Machine-learning estimates, not calculations

Q: What does surrogate DFT-r2SCAN give for P migration by the interstitial mechanism in HfO2 (space group Pca21) (polar orthorhombic, charge +1)?
A: The migration barrier is 1.12 eV.